Surrogate-model predictions

film of Fe(110) [Im-3m] on CuGaSe2(110) [I-42d]
functional: ML-estimated r²SCAN+rVV10
remark: this method failed a lab check: work of separation
work per unit area to separate the interface into two free surfaces: 1.82 J m-2

Fm-3m La(111) on F-43m ZrCoBi(100)
functional: ML-estimated r²SCAN+rVV10
remark: this method failed a lab check: work of separation
work per unit area to separate the interface into two free surfaces: 2.36 J m-2

Cmcm Pd3Te2(010) on Fm-3m YP(100)
functional: ML-estimated r²SCAN+rVV10
work per unit area to separate the interface into two free surfaces: 1.59 J m-2

Pm-3m PrMg(110) on P4/mmm MnPt(101)
functional: ML-estimated r²SCAN+rVV10
work per unit area to separate the interface into two free surfaces: 2.76 J m-2

film of Cu(111) [Fm-3m] on ZnCl2(010) [Pna21]
functional: ML-estimated r²SCAN+rVV10
remark: this method failed a lab check: work of separation
work per unit area to separate the interface into two free surfaces: 0.74 J m-2

film of V3S(101) [I-42m] on Te3SeO8(001) [P-1]
functional: ML-estimated r²SCAN+rVV10
remark: this method failed a lab check: work of separation
work per unit area to separate the interface into two free surfaces: 3.13 J m-2

film of LiC(101) [Immm] on Cu2CdGeS4(110) [Pmn21]
functional: ML-estimated r²SCAN+rVV10
work per unit area to separate the interface into two free surfaces: 0.49 J m-2

film of Tc(10-10) [P63/mmc] on SrSi6N8(110) [Imm2]
functional: ML-estimated r²SCAN+rVV10
remark: this method failed a lab check: work of separation
work per unit area to separate the interface into two free surfaces: 4.04 J m-2

film of SrZrO3(110) [Pm-3m] on Bi2O2Se(103) [I4/mmm]
functional: ML-estimated r²SCAN+rVV10
work per unit area to separate the interface into two free surfaces: 1.43 J m-2

film of Ru7B3(10-10) [P63mc] on HgCdO2(11-1) [C2/m]
functional: ML-estimated r²SCAN+rVV10
remark: this method failed a lab check: work of separation
work per unit area to separate the interface into two free surfaces: 1.88 J m-2

film of ZnWO4(110) [P2/c] on K3P(10-10) [P63/mmc]
functional: ML-estimated r²SCAN+rVV10
work per unit area to separate the interface into two free surfaces: 0.9 J m-2

film of LaCu2(0001) [P6/mmm] on GaP(111)B [F-43m]
functional: ML-estimated r²SCAN+rVV10
remark: this method failed a lab check: work of separation
work per unit area to separate the interface into two free surfaces: 2.3 J m-2

film of Ni3P(110) [I-4] on SbI3(0001) [R-3]
functional: ML-estimated r²SCAN+rVV10
remark: this method failed a lab check: work of separation
work per unit area to separate the interface into two free surfaces: 0.6 J m-2

film of ZrC(100) [Fm-3m] on PbBr2(100) [Pnma]
functional: ML-estimated r²SCAN+rVV10
remark: this method failed a lab check: work of separation
work per unit area to separate the interface into two free surfaces: 0.68 J m-2

Fm-3m Ir(100) on P63/mmc Pt2Si3(0001)
functional: ML-estimated r²SCAN+rVV10
work per unit area to separate the interface into two free surfaces: 4.63 J m-2

film of KZnF3(100) [Pm-3m] on CaCl2(010) [Pnnm]
functional: ML-estimated r²SCAN+rVV10
work per unit area to separate the interface into two free surfaces: 0.83 J m-2

film of ZrSiS(001) [P4/nmm] on K2PdCl6(111) [Fm-3m]
functional: ML-estimated r²SCAN+rVV10
remark: this method failed a lab check: work of separation
work per unit area to separate the interface into two free surfaces: 0.3 J m-2

film of Mo(110) [Im-3m] on BN(0001) [P63/mmc]
functional: ML-estimated r²SCAN+rVV10
remark: this method failed a lab check: work of separation
work per unit area to separate the interface into two free surfaces: 1.15 J m-2

film of Mo2N(100) [I41/amd] on Pd3Te2(110) [Cmcm]
functional: ML-estimated r²SCAN+rVV10
work per unit area to separate the interface into two free surfaces: 2.48 J m-2

P63mc MoN(11-20) on P63/mmc MoSe2(0001)
functional: ML-estimated r²SCAN+rVV10
remark: this method failed a lab check: work of separation
work per unit area to separate the interface into two free surfaces: 1.19 J m-2

Os(0001) on HfSi2(101) (C49 structure)
functional: ML-estimated r²SCAN+rVV10
remark: this method has passed no lab check, and failed one on pairs that react
reversible work per unit area to separate the interface into two free surfaces: 3.97 J m-2

I4/mcm W5Si3(101) on P4/mmm MnPt(101)
functional: ML-estimated r²SCAN+rVV10
work per unit area to separate the interface into two free surfaces: 3.66 J m-2

film of YZn(111) [Pm-3m] on NiTiO3(0001) [R-3]
functional: ML-estimated r²SCAN+rVV10
remark: this method failed a lab check: work of separation
work per unit area to separate the interface into two free surfaces: 3.26 J m-2

film of Li3P(10-10) [P63/mmc] on Sb2Te2Se(0001) [R-3m]
functional: ML-estimated r²SCAN+rVV10
work per unit area to separate the interface into two free surfaces: 0.38 J m-2